ML-r2SCAN+rVV10 predicts that La3CaIn2 (Cmmm) has a predicted electronic band gap of 0.0 eV.
ML-DFT (r2SCAN) gives Pt8Ag (I4/mmm) a ΔHf of 0.0 eV/atom.
an ML model of the study of adsorption in HSE06 (starting from r2SCAN+rVV10's structures) gives a (110) slab of CdZnTe2 (I-42d) a HSE06 adsorption energy of O of 2.1 eV.
ML-DFT (r2SCAN) gives a neutral O monovacancy in SrInBO4 (Pnma) (O-rich) a ΔEf of 5.0 eV.
ML-hybrid DFT (HSE06) predicts that TlMgFeF6 (Imma) has a predicted electronic band gap of 4.2 eV.
ML-DFT (r2SCAN) predicts that Li6ScI3Br3F3 (P1) has a ΔHf of -2.2 eV/atom.
ML-DFT (r2SCAN) predicts that Li4BrCl3 (Pm-3m) has a shear modulus of 22 GPa.
ML-DFT (r2SCAN) predicts that Mg3GeC3 (R-3) has an isotope-pure κph at room temperature, averaged over directions (BTE, r2SCAN) of 7 W/(m·K).
ML-DFT (r2SCAN) gives amorphous BN:H (32 at.% B, 11 at.% N and 57 at.% H, 2.176 g/cc) (remark: a learned potential made the glass) a static relative permittivity of 6.9.
ML-DFT (r2SCAN) gives the SiO2/Al3Pb interface (remark: a learned potential made the glass) an unrelaxed work of adhesion of 0.3 J m⁻².
ML-DFT (r2SCAN) predicts that Cd2SeTe(001) contacted by VPd3 has an interfacial energy of 0.6 J m⁻².
ML-r2SCAN+rVV10 gives amorphous Si16Al13.9Zr6.1B4.9O32.5N26.6 (remark: a learned potential made the glass) a ΔEf of -2.2 eV/atom.
ML-DFT (r2SCAN) gives the (001) surface of Zr2AlSb3 (P-4m2) a γ_surf of 0.8 J m⁻².
ML-DFT (r2SCAN) gives a (010) slab of Bi2Ge2O7 (C2/m) (from the bulk band edges) an E_vac − E_VBM of 5.6 eV.
ML-DFT (r2SCAN) predicts that HfNbCoBN3 (P4/nmm) has a ΔHf of -1.1 eV/atom.
an ML model of the study of a defect (r2SCAN, against HSE06's band edges) predicts that H at an interstitial site in Ag2MnCO4 (P1) (remark: further charges may be stable) has an energy of formation of the defect with the Fermi energy at the gap centre, in the growth limit that favours it of 1.0 eV.